Estimates, from a fitted model

For each compound: ML-estimated thermal expansion coefficient [10⁻⁶ K⁻¹]; ML-estimated Young modulus [GPa]; ML-estimated highest Γ-point phonon frequency [cm^-1]
CaFeGe2O6 10.4 123 852
ZrN0.187O0.748 8.7 274 554
Zn3Si3Al2S12 8.5 74 573
Na4Rh0.3Fe1.7O5 17.4 70 688
Al4Ge3S12 9.7 46.1 512
Na3PO4 (sodium orthophosphate) 22.1 71 1090
ZrMg2O4 9.0 222 726
Fe4Pt2O9H2 8.7 172 1437
As2Se5 (diarsenic pentaselenide) 24.7 24.8 300
Ti0.8Ta0.2 8.3 82 261
K4MnC2O6 23.0 44.0 1376
Cmcm VMg2YO6 8.6 161 860
Zn0.95F0.05 24.5 103 241
W5HgAg2K6O20 19.5 47.2 974
GaIn13Ge2Se20S3 11.0 40.4 323
Mn0.48Zn0.52O 8.6 126 532